Output of a DFT surrogate for materials that may not exist (not simulated directly)

Formula	Space group	Method	Width of hyperbolic range [eV]
Pd6Ag2Ge	P-62m, no. 189	ML-DFT-r2SCAN	0.000
Sc14Zn21B3MoAu7	I4/m, no. 87	ML-DFT-r2SCAN	0.000
TiRhIr2	P4/mmm, no. 123	ML-DFT-r2SCAN	0.000
SrLaV2	P4/mmm, no. 123	ML-DFT-r2SCAN	0.000
Y16Ag4Pd4Pt7Au	P-6m2, no. 187	ML-DFT-r2SCAN	0.000
SrNiAs	I41md, no. 109	ML-DFT-r2SCAN	0.000
Sc2Ti4Mn3	C2/m, no. 12	ML-DFT-r2SCAN	0.000
La2PdIn7	P-4m2, no. 115	ML-DFT-r2SCAN	0.000
Ta3Pd4Bi2	C2/m	ML-r2SCAN+rVV10	0.000
Co4Zn3	I4/mmm, no. 139	ML-DFT-r2SCAN	0.000
MgNi4Al4	Cmcm, no. 63	ML-DFT-r2SCAN	0.000
Na2Cd26RhAu	P2/m	ML-DFT-r2SCAN	0.000